Estimated by a model fitted to DFT

surrogate r2SCAN+rVV10 run on Re(0001)/Nb-terminated Nb₂AlC(0001) stack (remark: this method has passed no lab check, and failed one on pairs that react) finished: interfacial work of separation = 5.5 J/m2
surrogate r2SCAN+rVV10 run on cubic TbHg(100)/hexagonal Cd(0001) finished: interfacial work of separation = 1.88 J/m2
surrogate r2SCAN+rVV10 run on Pnma Cr3C2(001) on P-6m2 TaN(10-11) finished: interfacial work of separation = 4.87 J/m2
surrogate r2SCAN+rVV10 run on Sc(0001)/rutile-structured SiO₂(100) stack (remark: this method failed a lab check: a work of adhesion's change between two substrates) finished: interfacial work of separation = 2.06 J/m2